Machine-learning estimates, not calculations

A single Se atom replacing N next to one H atom in an interstitial position in β-Si3N4 was studied in surrogate HSE06 (remark: shallow levels aren't counted), where its E(0/-2) − E_VBM equals 5.36 eV.

Within estimated HSE06, the K_Si-Cu_i pair in quartz (SiO2) (space group P3221) (remark: shallow levels aren't counted) is found to have a ε(+2/+1) − E_V of 0.13 eV.

Within surrogate HSE06, a single Ca atom replacing Zr in the first coordination shell of Cu at a site normally held by Zr in Hf0.5Zr0.5O2 in hafnia's polar orthorhombic form, with Hf and Zr in alternate (001) planes (remark: shallow levels aren't counted) is found to have a E(0/-1) − E_VBM of 0.88 eV.

One Cu atom in an interstitial position adjacent to S at a site normally held by Si in silicon was studied in ML-estimated HSE06 (remark: shallow levels aren't counted), where its ε(+1/0) referenced to the valence band edge equals 0.83 eV.